Machine-learning estimates, not calculations

cubic CoSi2(110) on triclinic In4Sn3O12(001) by ML-r2SCAN+rVV10 (remark: this method failed a lab check: work of separation) -> work of separation W_sep 2.07 J/m2